Approximate values: calculated results with some random noise added.

The approximate dielectric-dependent hybrid + SOC result for the valence band offset of La₀.₅Y₀.₅ScO₃ with respect to SrZr₀.₅Sn₀.₅O₃ of the La₀.₅Y₀.₅ScO₃/SrZr₀.₅Sn₀.₅O₃ interface on a (001) SrZr₀.₅Sn₀.₅O₃ substrate is about 0.52 eV.
The value we adopt for the approximate r2SCAN+rVV10 with HSE06 band edges n-type Schottky barrier of Pm-3m LuMg(111) on P42/mnm MgTa2O6(101) (remark: this method failed a lab check: a barrier's change between two metals on one substrate) is about 0.38 eV.
The short answer is that the approximate r2SCAN+rVV10 with HSE06 band edges conduction band offset of ZnS with respect to SrNb₂O₆ for P6₃mc ZnS (10-10) [4H polytype]/P2₁/c SrNb₂O₆ (011) is 0.30 eV.
The approximate r2SCAN+rVV10 W_sep for Fd-3m LuRh₂ (100) on top of I4₁/amd YSi₂ (001) is about 4.07 J m-2.
Property: binding energy of the complex (positive if bound) for neutral defects; system: a substitutional C dopant next to a substitutional In dopant in diamond cubic silicon (Fd-3m, No. 227); approximate HSE06 value: about 0.60 eV.
The approximate r²SCAN result for the barrier to long-range migration in three dimensions of the C–vacancy pair moving on the N sublattice in hexagonal boron nitride (neutral) is 6.04 eV.
What does approximate r2SCAN+rVV10 with HSE06 band edges give for the n-type Schottky barrier of the NbSe₂/1L-arsenene contact (remark: this method failed a lab check: a barrier's change between two contacts, against spectra)? 1.77 eV.
Within the approximate r2SCAN (Ansatz, on VASP's structure) approximation, the ΔΦ_Bn for As for Si in plane 2 (site 1, with 4 Si as neighbours) at a contact of amorphous Ni0.50Si0.50 on Si, sample 3 takes the value -0.7 eV.
This section concerns a Pt (001) coating on fluorite-structured CaF₂ (111), whose n-type Schottky barrier in approximate r2SCAN+rVV10 with HSE06 band edges is 4.70 eV.
According to approximate HSE06, the charge-state transition level (0/-) under the CBM for Be substituting for Al next to Ca substituting for Al in w-aluminum nitride equals about 4.14 eV.
Applied to a vertical PbFI/WSi₂N₄ heterostructure of monolayers (remark: this method failed a lab check: barrier for holes), approximate r2SCAN+rVV10 with HSE06 band edges gives the valence band offset of WSi₂N₄ with respect to PbFI as about 0.9 eV.
In the approximate r²SCAN description of N in place of Ge or Si at the interface of Si on Si0.75Ge0.25(001) (0.83×10¹⁴ per cm²) (remark: another sort of site lies lower; the alloy is an ordered stand-in; a nearly equal site gives another shift), the ΔE_seg (bulk Si → interface) is -0.06 eV.
Here the ΔΦ_Bn for the Sn dopant occupying void site 2, surrounded by 2 Ti and 6 Si atoms, in the film of amorphous-Ti₀.₃₃Si₀.₆₇-on-Si contact sample 3 is given by approximate HSE06 + SOC (Ansatz) as -0.03 eV.
This section concerns N on O's site next to Zn on Ga's site in β-Ga2O3 (C2/m) (remark: N_O–Zn_Ga(+1) is lower with its parts further apart; N_O–Zn_Ga(+1) has rearranged away from the named sites; the host may rearrange around N_O–Zn_Ga(+1)), whose charge-state transition level (+/0) referenced to the VBM in approximate r²SCAN is -0.1 eV.
Turning to a vertical LaOBr/PdSe₂ heterostructure of monolayers (remark: this method failed a lab check: barrier for holes), the approximate r2SCAN+rVV10 with HSE06 band edges valence band offset of PdSe₂ with respect to LaOBr amounts to 2.69 eV.
Within the approximate r²SCAN approximation, the migration barrier in the (0 0 1) plane for Ru migration by the interstitial mechanism in GaN (P63mc, wurtzite, charge +2) (remark: At the highest saddle the closed shell isn't the lowest electronic state; If the spin changes on the way, to 2 unpaired electrons, the barrier in r2SCAN could be as low as 2.25 eV; If the spin changes on the way, to 2 unpaired electrons, the barrier in HSE06 could be as low as 2.46 eV) takes the value 2.70 eV.
